Estimated by a model fitted to DFT

Within ML-r²SCAN+rVV10, Pt2Si(101) covered by Ti3B4(001) is found to have a work of separation of 3.52 J/m².
P4/nmm PaAs2(001) on Pnma SrNbO3(010) was studied in ML-r²SCAN+rVV10, where its work of separation equals 1.8 J/m².